{"compound": "La (lanthanum metal)", "space_group": "Pm-3n, #223", "system": "dilute solid solution of selenium", "method": "ML-r2SCAN meta-GGA", "impurity solution energy relative to its pure element [eV]": -2.74}
{"compound": "chromium rhodium oxide (CrRh₂O₆)", "space_group": "I4cm, #108", "method": "ML-r²SCAN+rVV10", "G [GPa]": 95}
{"compound": "amorphous In85Sn11Al4 oxide", "method": "ML-r²SCAN+rVV10", "remark": "a learned potential made the glass", "E [GPa]": 112}
{"compound": "amorphous 90.7HfO₂–9.3Na₂O (mol%)", "method": "ML-r²SCAN with HSE06's shift", "remark": "a learned potential made the glass; this method failed a lab check", "estimated E_Tauc [eV]": 5.53}
{"compound": "Tl(0001)/IrSi(010) (MnP structure)", "method": "ML-r²SCAN+rVV10", "remark": "this method failed a lab check", "work of separation W_sep [J/m2]": 1.74}
{"compound": "Pb(001)/NaF(110) (rock salt structure)", "method": "ML-r²SCAN+rVV10 with HSE06 band edges", "ΦBn [eV]": 3.68}
{"compound": "Zr3TaBePt2", "space_group": "I-4m2", "method": "ML-r2SCAN meta-GGA", "free-carrier plasma frequency [eV]": 2.89}
{"compound": "(021)-oriented intermetallic SrCoAl₄ surface", "space_group": "Cmcm, #63", "method": "ML-r2SCAN meta-GGA", "E_vac − EF [eV]": 3.02}